# Values estimated by a neural network for real and hypothetical materials

[ML-HSE06] amorphous 65.8SiO2-17.4Ta2O5-16.8Sc2O3 (mol%) (remark: a learned potential made the glass): estimated band gap (tail states included) = 5.20 eV
[ML-r²SCAN] crystalline Al3Cd/a-HfO2 interface (remark: a learned potential made the glass): W_sep (unrelaxed) = 1.92 J/m²
[ML-r²SCAN] Sc3SbN2 [P63/mmc]: shear modulus μ = 80 GPa
[ML-r²SCAN] BaCu2In5 [Immm, no. 71]: Drude plasma energy ħΩ_p = 4.79 eV
[ML-r²SCAN+rVV10] Ti3AlC (100)/Cu (111), coincidence cell 2 (remark: this method failed a lab check): W_sep = 3.17 J/m²
[ML-r²SCAN+rVV10] LiAlGeSe4 [I-4, no. 82]: effective mass of holes = 1.17 m_e
[ML-r²SCAN+rVV10] BaHCl (001)/ZnFe2O4 (100) (remark: this method failed a lab check): W_sep = 1.00 J/m²
[ML-r²SCAN+rVV10, without spin-orbit coupling, over all directions] Ba3RaAl2In6O16 [P6322, no. 182]: effective mass of electrons = 0.35 m_e
[ML-HSE06 with spin–orbit coupling] In0.375Ga0.625As/MgS0.5625Te0.4375 on InP(110) (remark: this method failed a lab check): conduction band offset of the second layer with respect to the first layer = 1.26 eV
[ML-r²SCAN] crystalline Ta3NbN4/a-Al2O3 interface (remark: a learned potential made the glass): W_sep (unrelaxed) = 1.03 J/m²
[ML-r²SCAN with HSE06 band edges] BeAu on diamond(111) (remark: this method failed a lab check): E_c − E_F at the interface = 4.44 eV
[ML-r²SCAN] K3Y2ScS6 [C2, no. 5], (20-1) facet: surface energy per unit area = 0.46 J/m²
[ML-r²SCAN+rVV10] SrPdCuZn2 [Imm2, no. 44], (110) facet: work function Φ = 3.17 eV
[ML-r²SCAN] V2Co3Pt3 [I4/mmm, no. 139]: estimated energy band gap = 0.00 eV
[ML-r²SCAN+U on a learned potential's paths] Y2MgO4 [Cmce, no. 64], vacancy-mediated Mg self-diffusion, ion charge: 2, path: the easiest: migration barrier E_m = 2.12 eV
[ML-r²SCAN with HSE06 band edges] BeSnAs2 [I-42d, no. 122], Sb-on-Sn substitution (remark: further charges may be stable): donor level (0/+1) above E_v = 0.94 eV